ML-r2SCAN+rVV10 with HSE06 band edges predicts that orthorhombic RuAs₂(010) covered by cubic ZnS(110), lattice match 3 has a VBO (ZnS relative to RuAs₂) of -0.86 eV.
ML-r2SCAN+rVV10 with HSE06 band edges predicts that Fm-3m LiF(100) on P3121 Se(10-10) has a VBO (LiF relative to Se) of -4.23 eV.
ML-r2SCAN+rVV10 with HSE06 band edges gives palmierite-type Sr₃V₂O₈(0001) covered by monoclinic BiO₂(100) a VBO (BiO₂ relative to Sr₃V₂O₈) of -0.01 eV.
ML-r2SCAN+rVV10 with HSE06 band edges predicts that rhombohedral KDyS₂(101̄4) covered by cubic Rb₂O(111) (remark: 4f levels left out) has a VBO (Rb₂O relative to KDyS₂) of 1.77 eV.
ML-r2SCAN+rVV10 with HSE06 band edges predicts that cubic RuSe₂(100) covered by hexagonal K₃As(101̄0) has a VBO (K₃As relative to RuSe₂) of 0.97 eV.
ML-r2SCAN+rVV10 with HSE06 band edges gives cubic KHgF₃(100) covered by cubic KBr(110), lattice match 2 a VBO (KBr relative to KHgF₃) of -0.01 eV.
ML-r2SCAN+rVV10 with HSE06 band edges gives orthorhombic FeSe₂(001) covered by orthorhombic BaPdS₂(110) a VBO (BaPdS₂ relative to FeSe₂) of -0.20 eV.
ML-r2SCAN+rVV10 with HSE06 band edges predicts that monoclinic La₂SiO₅(100) covered by rhombohedral MgPdF₆(011̄2) has a VBO (MgPdF₆ relative to La₂SiO₅) of -2.78 eV.